Machine-learning estimates (not first-principles results)

ML-r²SCAN+rVV10 run on BaGeSe3 (space group C2/m) finished: effective hole mass = 0.85 m_e
ML-r²SCAN, averaged at 300 K, over all directions run on SnK2TeO6 (space group Pnn2) finished: mean hole effective mass mh* = 5.7 m_e
ML-r²SCAN+rVV10 run on Cu6Tl2ZrGe6Te12 (space group P2_1/c) finished: effective hole mass = 0.56 m_e
ML-r²SCAN+rVV10 run on Sr2GeSe2S2 (space group P2_1/m) finished: effective hole mass = 0.68 m_e